# Output of a DFT surrogate for possibly hypothetical materials (not calculations)

* Ba₆Bi₂AsN in P2₁/c, (131̄)-oriented surface: ML-r2SCAN surface energy 0.48 J/m²